# ML estimates for known or invented materials (not simulated directly)

BaSn(AsO4)2 in C2/m, monoclinic was studied in ML-r²SCAN, where its compression modulus equals 57 GPa.

TiSb3(PO4)6 in R3, rhombohedral was studied in ML-r²SCAN, where its compression modulus equals 59 GPa.

HfTi2Te4 in C2/m, monoclinic was studied in ML-r²SCAN+rVV10, where its compression modulus equals 58 GPa.

Within ML-r²SCAN+rVV10, ordered Sr3.5Ca0.5Sm4BiTe7 in R-3m, rhombohedral is found to have a compression modulus of 50 GPa.

Within ML-r²SCAN, EuMnGeS4 in P31c, trigonal is found to have a compression modulus of 43 GPa.

NaAg3In4Te8 in P-4 was studied in ML-r²SCAN, where its compression modulus equals 37 GPa.

Within ML-r²SCAN+rVV10, ZnGa2S4 (zinc gallium sulfide) in C2, monoclinic is found to have a compression modulus of 53 GPa.

Within ML-r²SCAN+U, Sr3Mn2MoO9 in P-3m1, trigonal is found to have a compression modulus of 156 GPa.

Within ML-r²SCAN+rVV10, CsZr4Ti2Ga10Te2 in P23 is found to have a compression modulus of 80 GPa.

La6Au2Fe in Fmmm, orthorhombic was studied in ML-r²SCAN, where its compression modulus equals 38 GPa.

La2Zn4IrAg in Amm2, orthorhombic was studied in ML-r²SCAN, where its compression modulus equals 78 GPa.

Ca3Dy2Ag2O5Po2 in I4/mmm, tetragonal was studied in ML-r²SCAN+rVV10, where its compression modulus equals 75 GPa.

Within ML-r²SCAN, Co2NiGe6 in P-3m1, trigonal is found to have a compression modulus of 132 GPa.

Ti3AlC4 in Pm-3m, cubic was studied in ML-r²SCAN, where its compression modulus equals 243 GPa.

Within ML-r²SCAN+rVV10, ZnAlAsSe in Cc, monoclinic is found to have a compression modulus of 70 GPa.

Within ML-r²SCAN+rVV10, H26C23O6 in P63/m, hexagonal is found to have a compression modulus of 13 GPa.